Properties predicted by machine learning for known or invented materials.

formula; symmetry; system; method; remark; result
tetragonal CaCoNSi; No. 129; -; ML-r2SCAN; -; plasma frequency 2.2 eV
cubic AuPdTe(110) surface; No. 198; -; ML-r2SCAN; -; work function 4.9 eV
In0.375Ga0.625As/GaAs0.625P0.125Sb0.25 on MgS0.8125Te0.1875(001); -; -; ML-HSE06 + SOC; this method failed a lab check; electron barrier from the first layer into the second 0.4 eV
monoclinic lithium dysprosium double tungstate(100) surface; No. 13; -; ML-r2SCAN; 4f levels left out; ionization potential 7.4 eV
rhombohedral AlRh15Sn6Y2; No. 160; -; ML-r2SCAN; -; bulk modulus 175 GPa
orthorhombic InIr3Ti2(113) surface; No. 38; -; ML-r2SCAN; -; surface energy 1.8 J/m²
amorphous Zn58W27Ge15 oxide; -; -; ML-r2SCAN; a learned potential made the glass; static dielectric constant 12
RbLi2AlGeF8; Pm; -; ML-r2SCAN; -; hole mass 7 m_e
Fm-3m ZrB12(100) on I4/mmm TiAl3(001); -; -; ML-r2SCAN+rVV10; this method failed a lab check; work of separation 4.2 J/m²
palladium(100) [Fm-3m] on a barium germanate (001) [P212121] substrate; -; -; ML-r2SCAN+rVV10 with HSE06 band edges; this method failed a lab check; electron barrier 1.9 eV
orthorhombic AgAsRb2; No. 63; -; ML-r2SCAN; -; electronic permittivity 6.0
rhodium(111)/1L-BiOI; -; -; ML-r2SCAN+rVV10 with HSE06 band edges; this method failed a lab check; electron barrier -0.4 eV
zinc telluride/Zn0.875Mg0.125S0.375Te0.625 interface (substrate: ZnSe0.875Te0.125(001)); -; -; ML-HSE06 + SOC; this method failed a lab check; electron barrier from the first layer into the second -0.4 eV
PbHf0.75Ge0.25O3/CaHf0.75Sn0.25O3 on SrZrO3(001); -; -; an ML model of a dielectric-dependent hybrid + SOC; this method failed a lab check; electron barrier from the first layer into the second 2.0 eV
amorphous GaBNH (atomic ratio Ga:B:N:H = 18:12:9:61, ρ = 2.696 g/cm³); -; -; ML-r2SCAN+rVV10; a learned potential made the glass; formation energy 0.1 eV/atom
trigonal S12Ta5Zr10(2-1-13) surface; No. 157; -; ML-r2SCAN; -; surface energy 1.4 J/m²
rutile-structured titanium dioxide (101)/palladium(111) interface; -; -; ML-r2SCAN+rVV10 with HSE06 band edges; -; electron barrier 0.8 eV
hexagonal BCd3O3P; No. 194; substitutional lithium impurity at the cadmium site (LiCd); ML-r2SCAN with HSE06 band edges; further charges may be stable; transition level above valence band (0/-1) 0.5 eV
orthorhombic mercury(II) orthoborate; No. 40; -; ML-HSE06; -; estimated band gap 3.0 eV
triclinic Al3Sc4Sn; No. 2; -; ML-r2SCAN; -; plasma frequency 2.6 eV
orthorhombic copper indium diselenide(100) surface; No. 55; -; ML-r2SCAN+D4; -; ionization potential 5.1 eV
trigonal Mg2N2Sr; No. 164; nitrogen vacancy (VN); ML-DD-RSH-CAM; further charges may be stable; transition level above valence band (+1/0) 3.3 eV
tetragonal AsCs2CuSe4(101) surface; No. 82; -; ML-r2SCAN; -; ionization potential 3.9 eV
amorphous Hf–Ba–Si–O (25.7 at.% Hf, 7.1 at.% Ba, 2.9 at.% Si and 64.3 at.% O); -; -; ML-r2SCAN; a learned potential made the glass; static dielectric constant 16
Mg3Sc2YAs6; C2/m; -; ML-r2SCAN+rVV10; -; plasma frequency 3.2 eV
tetragonal Bi8Ge5O24Pb; No. 82; -; ML-r2SCAN; -; energy of formation -1.5 eV per atom
tetragonal CrPd6Zn; No. 123; neutral zinc vacancy (VZn), zinc-rich environment; ML-r2SCAN; -; defect formation energy 2.4 eV
zinc blende-structured silicon carbide (110)/rhodium(111) interface; -; -; ML-r2SCAN+rVV10 with HSE06 band edges; -; electron barrier 0.9 eV
rhombohedral C2CdMnO6; No. 148; C–Mn antisite pair, charge: 0; ML-r2SCAN; -; energy to exchange two nearby atoms 3.9 eV
monoclinic Ag3Au2Mg4; No. 12; -; ML-r2SCAN; -; energy of formation -0.3 eV per atom
Ca2Hf2SnO7; I-4; (110) surface; ML-r2SCAN; -; ionization potential 4.7 eV
monoclinic CaMgP4SiSn; No. 7; -; ML-r2SCAN; -; estimated band gap 1.7 eV